Task: estimate the ML-r2SCAN result for Ga26TlSbAs26 in #216.
Answer: electron effective mass m* 0.05 m₀

Q: What does ML-r2SCAN give for La9Cu2O13(010) in #12?
A: The DFT-r2SCAN adsorption energy of atomic hydrogen is -0.6 eV.